Surrogate-model predictions

Within ML-r2SCAN+rVV10, Cc Cu2SiS3(010) on Pnma ScAlO3(100) is found to have an interface separation energy of 1.5 J/m².